Machine-learning estimates, not calculations

Task: estimate the ML-predicted r2SCAN+rVV10 result for Zr5Ge3(10-10) deposited on BaO(100) (remark: this method failed a lab check: work of separation).
Answer: interface separation energy 1.26 J m-2

Q: What does ML-predicted r2SCAN+rVV10 give for KLaS2(10-14) deposited on BaZrO3(100)?
A: The interface separation energy is 1.67 J m-2.